Estimates, from a fitted model

For each compound: ML-estimated band gap [electronvolts]; ML-estimated melting point [K]; ML-estimated Debye temperature Θ_D [kelvin]
Zn0.1Hg0.9Te 0.15 912 141
Ge0.02TeGa0.98 1.5 1081 180
BiOBr0.33I0.67 1.8 927 153
AsH3C8O2 2.4 617 271
Si0.2907Ge0.6783Ga0.026Mo0.005O2 5.4 1392 439
CsCe1.4Bi0.6Br7 2.9 849 122
Gd2CdS4 2.5 1735 237
CaTa2Bi2S9 1.4 1308 232